These calculated values have been blurred a little, so none is exact

compound; symmetry; system; method; remark; pair binding energy (Sc_Hf[+1] + Sc_Hf[+1] ⇌ (Sc_Hf-Sc_Hf)[+2], energy released on pairing) [eV]
monoclinic hafnium dioxide; No. 14; Sc_Hf–Sc_Hf center; approximate HSE06; "the host may rearrange around Sc_Hf–Sc_Hf(+2); the host may rearrange around Sc_Hf(+1)"; 1.39